Neural-network predictions for possibly hypothetical materials (not calculations):

- Rb₂TiSe₃O₁₂ (P2₁): ML-r2SCAN r2SCAN electronic dielectric constant 2.98
- Sr₃Ge₄Pb₈O₂₇ (C2): ML-r2SCAN optical dielectric constant 4.67
- Na₅Ca₈In₁₃O₃₀ (P2/c): ML-r2SCAN optical dielectric constant 3.80
- cadmium(II) telluride (CdTe) (F-43m): ML-r2SCANh optical dielectric constant 7.02
- ordered Ca₂Sn₀.₅Ge₀.₅S₃ (P1): ML-HSE06 optical dielectric constant 6.64
- Ca₂NiSi₂O₇ (P-42₁m): ML-r2SCAN optical dielectric constant 2.98
- Mg3Sn4O10(O2) (Cc): ML-r2SCAN r2SCAN electronic dielectric constant 3.81
- KCuGeS₃ (P222₁): ML-r2SCAN r2SCAN electronic dielectric constant 5.52
- Sc2ZnCuPt4O13 (P1): ML-r2SCAN and HSE06 optical dielectric constant 5.72
- ZrMoO4 (C2/m): ML-HSE06, on the structure from r2SCAN+U optical dielectric constant 5.49
- Na₆TiFe₃PdRh₃O₁₆ (Ccce): ML-r2SCAN+U and HSE06 optical dielectric constant 5.12
- Ca₃La₂Si₃O₁₂ (Ia-3d): ML-r2SCAN r2SCAN electronic dielectric constant 3.24